formula & space group & system & functional & 90% thermal conductivity accumulation frequency [cm-1] \\
\hline
ScMn2VO6 & R3 & at 300 K & ML-r2SCAN+U & 196 \\
tetragonal strontium magnesium fluoride (SrMgF4) & P4/mmm, tetragonal & at T = 300 K & ML-DFT (r2SCAN) & 274 \\
trigonal BaINiO6 & P312, trigonal & at T = 300 K & ML-DFT (r2SCAN) & 189 \\
monoclinic As7Cs2Na & P2_1/c, monoclinic & at T = 300 K & ML-r2SCAN+rVV10 & 55.6 \\
Cs6Ba8I7Cl15 & Aea2 & at 300 K & ML-r2SCAN+rVV10 & 71.8 \\
rhombohedral K2O9Si3Ti & R3, rhombohedral & at T = 300 K & ML-DFT (r2SCAN) & 423 \\
SnVSe & P21/c & at 300 K & ML-DFT (r2SCAN) & 125 \\
monoclinic AuO3Sr2 & C2/m, monoclinic & at T = 300 K & ML-r2SCAN+rVV10 & 157 \\
Na4In4Co4Br21Cl3 & Pc & at 300 K & ML-r2SCAN+U & 72.1 \\
monoclinic BaCaF6Mn & P2, monoclinic & at T = 300 K & ML-r2SCAN+U & 199 \\
triclinic As3Ca2Mn4N & P-1, triclinic & at T = 300 K & ML-DFT (r2SCAN) & 126 \\
orthorhombic GaO8P2Sc & Pmc2_1, orthorhombic & at T = 300 K & ML-r2SCAN+U & 191 \\